Surrogate-model predictions

Si, silicon–beryllium defect pair (Si_i–Be_i) by estimated HSE06 (remark: shallow levels aren't counted) → charge-state transition level (2+/1+) referenced to the VBM 0.36 eV
monoclinic HfO2 (P2_1/c, monoclinic), nickel–magnesium defect pair (Ni_Hf–Mg_Hf) by surrogate HSE06 (remark: shallow levels aren't counted) → charge-state transition level (0/1-) referenced to the VBM 1.43 eV
C-type Y2O3, oxygen–tungsten defect pair (O_i–W_Y) by estimated HSE06 (remark: shallow levels aren't counted) → charge-state transition level (1+/0) referenced to the VBM 3.01 eV
Mg1 O1, carbon–zinc defect pair (C_i–Zn_Mg) by estimated HSE06 (remark: shallow levels aren't counted) → charge-state transition level (2+/1+) referenced to the VBM 2.56 eV
hexagonal La2O3 (P-3m1, trigonal), sodium–hafnium defect pair (Na_La–Hf_La) by surrogate HSE06 (remark: shallow levels aren't counted) → charge-state transition level (2-/3-) referenced to the VBM 5.07 eV
3C-SiC, silicon–scandium defect pair (Si_i–Sc_Si) by estimated HSE06 (remark: shallow levels aren't counted) → charge-state transition level (3+/1+) referenced to the VBM 0.03 eV
wurtzite BeO (P6_3mc, hexagonal), fluorine–arsenic defect pair (F_i–As_O) by ML-estimated HSE06 (remark: shallow levels aren't counted) → charge-state transition level (1-/2-) referenced to the VBM 4.79 eV
cuprite (Cu2O), sodium–arsenic defect pair (Na_Cu–As_Cu) by surrogate HSE06 (remark: shallow levels aren't counted) → charge-state transition level (1+/0) referenced to the VBM 1.14 eV
2H-WSe2, vanadium in an interstitial position complexed with tungsten-site carbon by ML-HSE06 (remark: shallow levels aren't counted) → charge-state transition level (1+/0) referenced to the VBM 0.51 eV
monoclinic ZrO2, hydrogen–sulfur defect pair (H_i–S_O) by surrogate HSE06 (remark: shallow levels aren't counted) → charge-state transition level (3+/1+) referenced to the VBM 1.79 eV
α-Al2O3 (R-3c), Si on Al's site next to interstitial N by ML-estimated HSE06 (remark: shallow levels aren't counted) → charge-state transition level (4+/3+) referenced to the VBM 0.06 eV
diamond-cubic Ge (Fd-3m), Sb on Ge's site next to interstitial Li by ML-HSE06 (remark: shallow levels aren't counted) → charge-state transition level (2+/0) referenced to the VBM 0.64 eV